Surrogate-model predictions

According to surrogate r²SCAN+rVV10, PdCoO2(01-15) (R-3m) on ScPd3(111) (Pm-3m) has a work of separation per unit area of 2.72 J m⁻².
At the surrogate r²SCAN+rVV10 level, P63/mmc Ru(10-11) on R-3m NaTmS2(10-14) (remark: this method failed a lab check: work of separation) shows a work of separation per unit area of 2.03 J m⁻².
At the surrogate r²SCAN+rVV10 level, LaCd(100) (Pm-3m) on Ta2Ni(211) (I4/mcm) shows a work of separation per unit area of 2.83 J m⁻².
According to surrogate r²SCAN+rVV10, Pm-3m Ti3AlC(100) on Fm-3m Co2MnGa(110) has a work of separation per unit area of 4.06 J m⁻².
At the surrogate r²SCAN+rVV10 level, Ir(100) (Fm-3m) on TbHg(100) (Pm-3m) shows a work of separation per unit area of 4.85 J m⁻².
At the surrogate r²SCAN+rVV10 level, Pb(001) deposited on N-ended antiperovskite-type Ti3AlN(111) (remark: this method has passed no lab check, and failed one on pairs that react) shows an interface separation energy of 1.18 J m⁻².
At the surrogate r²SCAN+rVV10 level, TiAl(101) (P4/mmm) on SeO2(100) (P42/mbc) (remark: this method failed a lab check: work of separation) shows a work of separation per unit area of 2.9 J m⁻².
According to surrogate r²SCAN+rVV10, GeSb2Te4(0001) (R-3m) on PrCuS2(001) (P21/c) has a work of separation per unit area of 0.3 J m⁻².
According to surrogate r²SCAN+rVV10, NbB2(10-11) (P6/mmm) on PtGe(001) (Pnma) has a work of separation per unit area of 2.29 J m⁻².
At the surrogate r²SCAN+rVV10 level, La2Hf2O7(110) (Fd-3m) on LaGaO3(001) (Pnma) shows a work of separation per unit area of 1.11 J m⁻².
At the surrogate r²SCAN+rVV10 level, ZrH2(101) (I4/mmm) on ZrO2(100) (Pca21) (remark: this method failed a lab check: work of separation) shows a work of separation per unit area of 1.56 J m⁻².
At the surrogate r²SCAN+rVV10 level, Sn(100) (I41/amd) on TaRuSb(110) (F-43m) (remark: this method failed a lab check: work of separation) shows a work of separation per unit area of 1.97 J m⁻².
At the surrogate r²SCAN+rVV10 level, P-6m2 ZrTe(10-10) on I4/mcm CuAl2(101) shows a work of separation per unit area of 0.82 J m⁻².
According to surrogate r²SCAN+rVV10, P21/m Nb2Se3(10-1) on Pnma NiGe(001) has a work of separation per unit area of 0.92 J m⁻².
At the surrogate r²SCAN+rVV10 level, Fm-3m DyH2(111) on Fm-3m InTe(110) shows a work of separation per unit area of 1.22 J m⁻².
According to surrogate r²SCAN+rVV10, Os(0001) on Ti-ended Ti5Si3(0001) (Mn5Si3 structure) (remark: this method has passed no lab check, and failed one on pairs that react) has an interface separation energy of 4.37 J m⁻².
According to surrogate r²SCAN+rVV10, Pnma Pt3Ge2(001) on P-3m1 MgI2(0001) (remark: this method failed a lab check: work of separation) has a work of separation per unit area of 0.25 J m⁻².
At the surrogate r²SCAN+rVV10 level, CuPd(110) on YTaO4(−111) (M′-fergusonite structure) (remark: this method failed a lab check: a work of adhesion's change between two substrates) shows an interface separation energy of 0.96 J m⁻².
According to surrogate r²SCAN+rVV10, Pt3Sn(111) deposited on ruthenium diboride-type RuB2(210) (remark: this method has passed no lab check, and failed one on pairs that react) has an interface separation energy of 3.25 J m⁻².
According to surrogate r²SCAN+rVV10, Hf(0001) on Pt-ended PtCoO2(0001) (delafossite structure) (remark: this method has passed no lab check, and failed one on pairs that react) has an interface separation energy of 7.19 J m⁻².
According to surrogate r²SCAN+rVV10, P63/mmc Sc2O2S(0001) on P42/mnm TiO2(100) has a work of separation per unit area of 1.12 J m⁻².
According to surrogate r²SCAN+rVV10, Rh(111) deposited on Si-ended A15-type Mo3Si(110) (remark: this method has passed no lab check, and failed one on pairs that react) has an interface separation energy of 4.66 J m⁻².
According to surrogate r²SCAN+rVV10, Pt(111) (Fm-3m) on KLaTe2(0001) (R-3m) (remark: this method failed a lab check: work of separation) has a work of separation per unit area of 0.47 J m⁻².
At the surrogate r²SCAN+rVV10 level, ScNbO4(110) (P2/c) on ScTaO4(110) (P2/c) shows a work of separation per unit area of 2.93 J m⁻².